Al3OF7 (P-6m2, no. 187) by ML-r2SCAN -> formation energy from the elements -3.71 eV/atom
Sc2La3Te (P4/nmm), (102) surface by ML-r2SCAN+rVV10 -> work function φ 3.13 eV
Ga4MgAs4Se (R3m, no. 160), magnesium-site vacancy by ML-HSE06 (remark: further charges may be stable) -> (0/-1) acceptor level above the valence band 0.19 eV
GaIn2La12N15 (P-3, no. 147) by ML-r2SCAN -> formation energy from the elements -1.25 eV/atom
glassy Si0.52Al0.42Zr0.06O1.634N0.104 by ML-r2SCAN with HSE06's shift (remark: a learned potential made the glass; this method failed a lab check) -> predicted Tauc band gap 5.48 eV
In2AsP(001)–TiAl2 interface by ML-r2SCAN with HSE06 band edges (remark: this method failed a lab check) -> Φ_Bn -0.12 eV
β-Ga2O3(100)–TiGe2 interface by ML-r2SCAN -> specific interface energy γ_i -1.18 J/m2
(112)-oriented Ga4Au3RhY2 surface (P-4m2, no. 115) by ML-r2SCAN -> surface formation energy 1.12 J/m2
PtTeS in bilayer form by ML-r2SCAN+rVV10 (remark: this method failed a lab check) -> work of separation 0.359 J/m2
Ir3HfCu3O11 (Cc, no. 9) by ML-r2SCAN+U -> compression modulus 208 GPa
I41/a SrAu2O4(110) on Fm-3m ZrO2(111) by ML-r2SCAN+rVV10 (remark: this method failed a lab check) -> work of separation 1.61 J/m2
bcc Ta, dilute solid solution of calcium by ML-r2SCAN -> solution energy relative to the elemental solute 3.01 eV
K3TaTe2S2 (Fmm2) by ML-r2SCAN+rVV10 (remark: without LO-TO splitting) -> highest Γ-point phonon frequency 401 cm-1
(021)-oriented TaTi2C3 surface (C2/c, no. 15) by ML-r2SCAN -> work function φ 3.81 eV
Sc2CrNiGe5 (P4/mbm) by ML-LDA -> predicted bandgap energy 0.00 eV
GaMgNaB26C6N20 (P312, no. 149), neutral nitrogen-site vacancy, under nitrogen-rich conditions by ML-r2SCAN -> defect formation enthalpy ΔH_f 7.57 eV
Ca4SiAs (I4mm, no. 107) by ML-r2SCAN+rVV10 -> modulus of rigidity 26.5 GPa
amorphous Si50Al45Sc5 oxynitride with 8% N by ML-HSE06 (remark: a learned potential made the glass) -> predicted gap with tail states 4.88 eV
(100)-oriented AlCd2SbO2 surface (Cmc2_1, no. 36) by ML-r2SCAN+rVV10 -> ionization potential (IP) 4.81 eV
(11-23)-oriented Co3FeB4 surface (R3, no. 146) by ML-r2SCAN -> work function φ 5.05 eV
Y4PN3O16 (Aem2, no. 39) by ML-r2SCAN and r2SCAN+rVV10 -> ε(0) 8.9
(130)-oriented Tl2Pd3P surface (Cmcm, no. 63) by ML-r2SCAN -> work function φ 4.16 eV
CdCa2Te3 (P2_1/m, no. 11) by ML-r2SCAN+rVV10 -> compression modulus 36.3 GPa
glassy Ge18As17Se57S8 by ML-r2SCAN with HSE06's shift (remark: a learned potential made the glass; this method failed a lab check) -> predicted Tauc band gap 1.78 eV
ZrS2 (P-3m1, no. 164), aluminum atom occupying a zirconium lattice site by ML-r2SCAN+rVV10 with HSE06 band edges (remark: further charges may be stable) -> (+1/0) donor level above the valence band 0.24 eV
amorphous Ni51B39Co10 by ML-r2SCAN (remark: a learned potential made the glass) -> ΔE_f -0.13 eV/atom
AgPt8Ca3 (R3m, no. 160) by ML-r2SCAN -> ω_p 4.41 eV
(130)-oriented InLiSe2 surface (P2_1, no. 4) by ML-r2SCAN -> ionization potential (IP) 6.03 eV
InGaAs (50% In)/Hg0.4375Cd0.25Mg0.3125S0.875Se0.125 heterostructure (substrate: InP(001)) by ML-HSE06+SOC (remark: this method failed a lab check) -> conduction band offset ΔE_c (positive if lower in In0.5Ga0.5As) -0.09 eV
monoclinic Pt6Si5(001) on tetragonal Zn3P2(001) by ML-r2SCAN+rVV10 with HSE06 band edges (remark: this method failed a lab check) -> Φ_Bn 0.86 eV
Bi2Mg2Eu (P-3m1, no. 164) by ML-r2SCAN+rVV10 -> compression modulus 38.9 GPa
Ga2ZnS4 (Pm, no. 6) by ML-r2SCAN+D4 -> predicted bandgap energy 1.74 eV